# Machine-learning estimates for real and hypothetical materials (not simulated directly)

With ML-r²SCAN+rVV10, we obtain for the cubic sodium bromide (100)/perovskite yttrium scandate (110) interface (remark: this method failed a lab check) a work of separation W$_{sep}$ of 0.68 J/m2. Calculations on the cubic iridium(111)/orthorhombic GeAsSe(001) interface with ML-r²SCAN+rVV10 (remark: this method failed a lab check) yield a work of separation W$_{sep}$ of 1.58 J/m2. Calculations on the rhombohedral lanthanum aluminate (10$\bar{1}$4)/tetragonal AlGaAs$_2$(112) [zincblende (110)] interface with ML-r²SCAN+rVV10 (remark: this method failed a lab check) yield a work of separation W$_{sep}$ of 1.76 J/m2. With ML-r²SCAN+rVV10, we obtain for the cubic Ca$_3$BiN(110)/tetragonal Ca$_4$Sb$_2$O(001) interface (remark: this method failed a lab check) a work of separation W$_{sep}$ of 0.78 J/m2. With ML-r²SCAN+rVV10, we obtain for the hexagonal molybdenum disulfide (0001)/monoclinic lead sesquioxide (10$\bar{2}$) interface (remark: this method failed a lab check) a work of separation W$_{sep}$ of 0.30 J/m2. With ML-r²SCAN+rVV10, we obtain for the cubic Laves phase ScNi$_2$(111)/orthorhombic sodium tetrafluoroaluminate (010) interface (remark: this method failed a lab check) a work of separation W$_{sep}$ of 0.58 J/m2. With ML-r²SCAN+rVV10, we obtain for the hexagonal beryllium(10$\bar{1}$0)/orthorhombic iron diphosphide (010) interface (remark: this method failed a lab check) a work of separation W$_{sep}$ of 2.25 J/m2. Calculations on the rhombohedral cadmium cyanamide (11$\bar{2}$0)/cubic scandium trialuminide (100) interface with ML-r²SCAN+rVV10 (remark: this method failed a lab check) yield a work of separation W$_{sep}$ of 1.58 J/m2. Calculations on P-6m2 NbN(10-10) on Fm-3m KCl(100) with ML-r²SCAN+rVV10 (remark: this method failed a lab check) yield a work of separation W$_{sep}$ of 0.28 J/m2. Calculations on the cubic gallium arsenide (111)B/orthorhombic cobalt monoboride (210) interface, fit 2 with ML-r²SCAN+rVV10 (remark: this method failed a lab check) yield a work of separation W$_{sep}$ of 2.05 J/m2. Calculations on the tetragonal zirconia(100)/tetragonal thorium oxysulfide (001) interface with ML-r²SCAN+rVV10 (remark: this method failed a lab check) yield a work of separation W$_{sep}$ of 0.75 J/m2. With ML-r²SCAN+rVV10, we obtain for the cubic ScPt$_3$(110)/tetragonal Sr$_4$As$_2$O(110) interface (remark: this method failed a lab check) a work of separation W$_{sep}$ of 1.96 J/m2. With ML-r²SCAN+rVV10, we obtain for the cubic YMg(100)/orthorhombic silver sulfate (011) interface (remark: this method failed a lab check) a work of separation W$_{sep}$ of 3.47 J/m2. Calculations on the tetragonal Zr$_3$Te(100)/rock-salt nickel oxide (100) interface with ML-r²SCAN+rVV10 (remark: this method failed a lab check) yield a work of separation W$_{sep}$ of 2.74 J/m2. With ML-r²SCAN+rVV10, we obtain for P-6m2 NbN(10-10) on F-43m BeS(100) (remark: this method failed a lab check) a work of separation W$_{sep}$ of 0.97 J/m2. With ML-r²SCAN+rVV10, we obtain for the hexagonal barium nickelate (11$\bar{2}$0)/hexagonal AuSn(10$\bar{1}$1) interface (remark: this method failed a lab check) a work of separation W$_{sep}$ of 1.22 J/m2. Calculations on the hexagonal yttrium diboride (10$\bar{1}$1)/orthorhombic molybdenum diphosphide (010) interface with ML-r²SCAN+rVV10 (remark: this method failed a lab check) yield a work of separation W$_{sep}$ of 2.18 J/m2. With ML-r²SCAN+rVV10, we obtain for Pnma YF3(010) on I-42d ZnSnSb2(100), fit 2 (remark: this method failed a lab check) a work of separation W$_{sep}$ of 0.24 J/m2. With ML-r²SCAN+rVV10, we obtain for P-4m2 HgCdTe2(112) [zincblende (110)] on Pm-3m ScF3(100) (remark: this method failed a lab check) a work of separation W$_{sep}$ of 0.35 J/m2. Calculations on the tetragonal cadmium tin phosphide (110)/cubic barium stannate (110) interface with ML-r²SCAN+rVV10 (remark: this method failed a lab check) yield a work of separation W$_{sep}$ of 1.41 J/m2. Calculations on the hexagonal Ta$_2$GaC(0001)/orthorhombic strontium metavanadate (100) interface with ML-r²SCAN+rVV10 (remark: this method failed a lab check) yield a work of separation W$_{sep}$ of 2.26 J/m2. With ML-r²SCAN+rVV10, we obtain for the β-BeO$_2$H$_2$(001)/monoclinic LSO(10$\bar{1}$) interface (remark: this method failed a lab check) a work of separation W$_{sep}$ of 1.31 J/m2. With ML-r²SCAN+rVV10, we obtain for I4/mmm Pt2Si(112) on I4/mmm La2O2Te(103) (remark: this method failed a lab check) a work of separation W$_{sep}$ of 1.31 J/m2. Calculations on the half-Heusler lithium zinc phosphide (110)/orthorhombic Si$_2$CN$_4$(100) interface with ML-r²SCAN+rVV10 (remark: this method failed a lab check) yield a work of separation W$_{sep}$ of 1.04 J/m2.